ML-r2SCAN + SOC gives C7H14N4O3 (P-1) a linear-in-k valence-band spin-splitting parameter of 0.0000 eV Å.